# A fitted model's guesses for possibly hypothetical materials (not calculations)

With ML-r2SCAN+rVV10, we obtain for a face-centered cubic Ag(111)/half-Heusler LiAlGe(110) junction a shortest interfacial contact distance of 2.6 Å.

Calculations on an α-W(110)/orthorhombic CuTe(001) junction with ML-r2SCAN+rVV10 yield a shortest interfacial contact distance of 2.7 Å.